These calculated values have been blurred a little, so none is exact

{"formula": "HfZrO4", "sg": "Pc", "case": "nearest-neighbour configuration of La substituting for Zr and a single Si atom replacing Hf, an ordered alloy", "xc": "approximate HSE06", "binding energy with pair and constituents neutral [eV]": 0.86}
{"formula": "rock-salt TaC", "case": "B_int", "xc": "approximate r2SCAN", "hopping barrier for long-range diffusion (in all three dimensions) [eV]": 1.57}
{"formula": "YOF", "sg": "R-3m", "case": "diffusing P interstitials with charge -1, rhombohedral", "xc": "approximate HSE06", "kinetic barrier to long-range diffusion (in all three dimensions) [eV]": 0.78}
{"formula": "4H-SiC", "case": "nearest-neighbor pair of a Sc_Si substitution and a B atom occupying a C site", "xc": "approximate HSE06", "remark": "B_C–Sc_Si(+3) can rearrange into a lower defect; B_C–Sc_Si(+3) has rearranged away from the named sites; B_C–Sc_Si can rearrange into a lower defect", "(+3/0) level measured from the valence band maximum [eV]": 0.25}
{"formula": "monoclinic HfO2", "case": "complex of substitutional magnesium on the hafnium sublattice and yttrium substituting for hafnium", "xc": "approximate HSE06", "stabilization energy of the pair in Mg_Hf(-2) + Y_Hf(-1) → Mg_Hf–Y_Hf(-3) [eV]": -0.25}
{"formula": "rutile SnO2", "sg": "P42/mnm", "case": "substitutional N on the O sublattice paired with N replacing an O atom", "xc": "approximate HSE06", "complex binding energy for total charge 0 [eV]": 0.11}
{"formula": "bcc W", "case": "interstitial H atoms", "xc": "approximate r2SCAN", "rate-limiting migration barrier (in all three dimensions) [eV]": 0.08}
{"formula": "NiSi", "case": "Ag substituting Ni and migrating via a Ni vacancy, orthorhombic", "xc": "approximate r2SCAN", "migration barrier (in all three dimensions) [eV]": 2.96}
{"formula": "bixbyite Sc2O3", "case": "Si in place of one Sc atom beside N substituting for O", "xc": "approximate HSE06", "defect-pair binding energy for N_O(-1) + Si_Sc(+1) → N_O–Si_Sc(0) [eV]": 0.6}
{"formula": "alpha-quartz SiO2", "case": "C_O-K_i complex", "xc": "approximate HSE06", "+1/0 level relative to the VBM [eV]": 3.56}
{"formula": "diamond cubic Si", "sg": "Fd-3m", "case": "interstitial Fe", "xc": "approximate HSE06", "+1/0 level relative to the VBM [eV]": 0.66}
{"formula": "cubic Y2O3", "case": "Al occupying one Y site and a single Zr atom replacing Y on neighbouring sites", "xc": "approximate HSE06", "complex binding energy for total charge +1 [eV]": 0.44}
{"formula": "C", "sg": "Fd-3m", "case": "extra, interstitial carbon atom next to interstitial hydrogen", "xc": "approximate HSE06", "location of ε(+1/0) above the valence band edge [eV]": 1.47}
{"formula": "2H-MoS2", "sg": "P63/mmc", "case": "O on the S sublattice next to the V_S defect", "xc": "approximate HSE06", "ε(0/-1) − E_V [eV]": 0.64}
{"formula": "wurtzite ZnO", "case": "F_O-F_O complex", "xc": "approximate HSE06", "binding energy (positive if they attract) (F_O(+1) + F_O(+1) → F_O–F_O(+2)) [eV]": -0.43}
{"formula": "2H-WSe2", "sg": "P63/mmc", "case": "nearest-neighbor pair of a V_W vacancy and a nitrogen atom occupying a selenium site", "xc": "approximate HSE06", "fixed-charge binding energy for N_Se(-1) + v_W(-1) → N_Se–v_W(-2) [eV]": -0.27}
{"formula": "TiO2", "sg": "I41/amd", "case": "La migration by the interstitial mechanism, anatase, charge +3", "xc": "approximate r2SCAN", "energy barrier for diffusion (excluding formation) (within the (0 0 1) plane) [eV]": 1.13}
{"formula": "BN", "sg": "F-43m", "case": "substitutional O on the N site with C occupying one B site as its nearest neighbour", "xc": "approximate HSE06", "remark": "C_B–O_N(-3) has rearranged away from the named sites; some electrons of C_B–O_N(-3) may be the host's own", "binding energy (positive if they attract) (Fermi level at the conduction band's bottom) [eV]": 2.13}
{"formula": "bixbyite In2O3", "sg": "Ia-3", "case": "vacancy on the indium site beside a fluorine atom occupying an oxygen site", "xc": "approximate HSE06", "complex binding energy for total charge -2 [eV]": 1.39}
{"formula": "α-Al2O3", "case": "N on the O site paired with Si at an Al site", "xc": "approximate HSE06", "transition level above valence band (0/-2) [eV]": 7.42}
{"formula": "monoclinic ZrO2", "sg": "P21/c", "case": "C on O's site next to Cl on O's site", "xc": "approximate HSE06", "remark": "the host may rearrange around C_O–Cl_O(+7); C_O–Cl_O(+7) may not be converged; a level of C_O–Cl_O may be missing", "ε(+7/+4) measured down from the conduction band edge [eV]": 2.61}
{"formula": "wurtzite BeO", "sg": "P63mc", "case": "B_Be-V_Be pair", "xc": "approximate HSE06", "transition level above valence band (0/-1) [eV]": 1.68}
{"formula": "WS2", "sg": "P63/mmc", "case": "H_i in the +1 charge state, bulk 2H", "xc": "approximate r2SCAN", "energy barrier for diffusion (excluding formation) (within the (0 0 1) plane) [eV]": 0.32}
{"formula": "β-Si3N4", "case": "Ge_Si-Mg_Si pair", "xc": "approximate HSE06", "remark": "Ge_Si–Mg_Si(-2) is lower with its parts further apart", "-1/-2 transition level relative to the CBM (downward) [eV]": 4.12}
{"formula": "MgO", "sg": "Fm-3m", "case": "substitutional Ga on the Mg site next to F on the O sublattice", "xc": "approximate HSE06", "transition level above valence band (+2/0) [eV]": 5.47}
{"formula": "crystalline InGaZnO4, with Ga and Zn ordered in rows", "case": "substitutional N on the O sublattice paired with N replacing an O atom", "xc": "approximate HSE06", "binding energy at E_F = the conduction band's bottom [eV]": -0.25}
{"formula": "hexagonal La2O3", "case": "Si on La's site next to a vacancy of O", "xc": "approximate HSE06", "thermodynamic +1/-1 level above the valence band [eV]": 4.71}
{"formula": "Ge", "case": "Ag interstitial, q = +1, diamond-cubic", "xc": "approximate HSE06", "migration barrier (in all three dimensions) [eV]": 0.19}
{"formula": "3C-GaP", "case": "vacancy of P next to interstitial H", "xc": "approximate HSE06", "remark": "v_P–H_i can rearrange into a lower defect; v_P can rearrange into a lower defect", "binding energy of the neutral pair [eV]": 2.76}
{"formula": "zinc-blende GaAs", "sg": "F-43m", "case": "oxygen at an arsenic site paired with substitutional silicon on the gallium sublattice", "xc": "approximate HSE06", "remark": "O_As–Si_Ga(-2) has rearranged away from the named sites; the host may rearrange around O_As(-1)", "equilibrium binding energy at the conduction band's bottom [eV]": 1.03}
{"formula": "zinc-blende ZnSe", "sg": "F-43m", "case": "Cl_Se-V_Zn pair", "xc": "approximate HSE06", "neutral binding energy [eV]": 3}
{"formula": "orthorhombic Si2N2O", "case": "Al on the Si site paired with an Al_Si substitution", "xc": "approximate HSE06", "charge-neutral pair binding energy [eV]": 0.25}